Estimates, from a fitted model

For each compound: ML-estimated Young's modulus [GPa]; ML-estimated highest optical phonon frequency [wavenumbers]; ML-estimated melting point [K]; ML-estimated bulk modulus [GPa]
LiSbO4 140, 862, 1100, 95
Hf0.06Nb0.94B2 [No. 191] 535, 815, 3300, 294
Fe2.83Ga0.02O4 210, 634, 1700, 210
Ni10Mn3Ce6As13 130, 271, 1500, 93
Ti0.7V0.3C 480, 699, 2900, 254
Ti7C3 210, 680, 2300, 155
NbDy2NdO7 190, 839, 2300, 141
Ag3KS2 [No. 12] 37, 252, 1100, 40.6